the La2O3 (0001)/NiAl (110) interface was studied in ML-r2SCAN+rVV10 (remark: this method failed a lab check), where its W_sep equals 1.10 J m⁻².
the TiB (210)/Pt3Sn (111) interface was studied in ML-r2SCAN+rVV10 (remark: this method failed a lab check), where its W_sep equals 3.98 J m⁻².
the LaPO4 (001)/NiAl (110) interface was studied in ML-r2SCAN+rVV10 (remark: this method failed a lab check), where its W_sep equals 0.72 J m⁻².
Within ML-r2SCAN+rVV10, the IrO2 (101)/Zn (0001) interface (remark: this method failed a lab check) is found to have a W_sep of 1.87 J m⁻².
Within ML-r2SCAN+rVV10, the Al-terminated Ti2AlC (0001)/Sn (100) interface (remark: this method failed a lab check) is found to have a W_sep of 1.46 J m⁻².
the V2O5 (001)/Co (0001) interface was studied in ML-r2SCAN+rVV10 (remark: this method failed a lab check), where its W_sep equals 1.27 J m⁻².
the Ti-terminated Ti2GaC (0001)/Ir (111) interface was studied in ML-r2SCAN+rVV10 (remark: this method failed a lab check), where its W_sep equals 6.35 J m⁻².
Within ML-r2SCAN+rVV10, the B-terminated ScB2 (11−21)/CuPd (110) interface (remark: this method failed a lab check) is found to have a W_sep of 3.92 J m⁻².